Provenance: each value below was estimated by a machine-learned model emulating the named method, and none was calculated or measured. Some random noise has been added.

Method: estimated r²SCAN; property: interfacial segregation energy (energy at the preferred interface site, taking the semiconductor interior as zero); structure: Mg occupying one Si site at the junction of Zr₃Cu₄Si₂ and Si(110) (remark: an idealized interface); value: -2.9 eV.
Checked the estimated r²SCAN dopant segregation energy (positive if the dopant prefers the semiconductor interior to every interface site) for substitutional C at the boundary between SiGe(100) and a film of LaCu₂ (remark: an idealized interface) and got -1.35 eV.
Question: For an extra Ta atom between lattice sites at the junction of PdGe and Si(100) (remark: an idealized interface), what is the dopant segregation energy (best interface site relative to the semiconductor interior, negative if the interface is preferred) in estimated r²SCAN? Answer: -2.3 eV.
According to estimated r²SCAN, the interface segregation energy (referenced to the dopant inside the semiconductor, negative if the best interface site attracts it) for an interface between ZrSi (FeB type) and Si(110) containing the C_i defect (remark: an idealized interface) equals -2.19 eV.
At the estimated r²SCAN level, the dopant segregation energy for an interface between YPb₃ (relaxed from COD 1522335) and Ge(100) containing substitutional S (remark: an idealized interface) is about -3.1 eV.
Q: What is the estimated r²SCAN segregation energy (negative when the best interface site is more stable than a site inside the semiconductor) for Cu at an interstitial site at the junction of W and Si(111) (remark: an idealized interface)? A: -1.0 eV.
For a single Nb interstitial sitting between the VSi₂ (CrSi2 type) film and the Ge(100) surface (remark: an idealized interface), the estimated r²SCAN dopant segregation energy (positive if the dopant prefers the semiconductor interior to every interface site) is -3.3 eV.
Estimated r²SCAN | interstitial B at the boundary between Si(110) and a film of Ta₃Sn (remark: an idealized interface) | energy of segregation (dopant at the optimal interface site minus dopant in the semiconductor) | about -3.78 eV
Here the segregation energy per dopant atom for one Ni atom in an interstitial position placed at the YGe-on-SiGe(100) interface (remark: an idealized interface) is given by estimated r²SCAN as -2.5 eV.
We consider Mn at an interstitial site at the interface that Si(111) forms with ScNiSi (relaxed from COD 1523283) (remark: an idealized interface), for which the estimated r²SCAN interface segregation energy (lowest-energy interface site minus semiconductor bulk site) is about -1.1 eV.
Estimated solute segregation energy (energy with the dopant at its preferred interface site less that with it in the semiconductor) for the TaS₂ (relaxed from COD 9007815)/Si(100) heterointerface hosting one Au atom in an interstitial position (remark: an idealized interface) (estimated r²SCAN): -2.3 eV.
According to estimated r²SCAN, the segregation energy (negative when the best interface site is more stable than a site inside the semiconductor) for the Pd_i defect at an interface site in the TaGe₂/Si(100) stack (remark: an idealized interface) equals -1.81 eV.
The estimated r²SCAN number for the segregation energy (energy change on moving the dopant from inside the semiconductor to its most stable interface site) of the Nb₂O₅/Si(100) interface with the vanadium interstitial (remark: an idealized interface; a learned potential made the glass) is about -0.54 eV.
Within the estimated r²SCAN approximation, the segregation energy (minimum dopant energy over interface sites minus its energy within the semiconductor) for one Na atom in an interstitial position at the junction of Re and Si(110) (remark: an idealized interface) takes the value about -2.2 eV.
Next is one Fe atom in an interstitial position at the plane of contact between Ni₂Ge and Ge(100) (remark: an idealized interface), where estimated r²SCAN puts the segregation energy per dopant atom at about -3.4 eV.
Estimated r²SCAN puts the interfacial dopant segregation energy for the Zr₃Cu₄Si₂/Si(110) heterointerface hosting the C-on-Si substitution (remark: an idealized interface) at -1.31 eV.
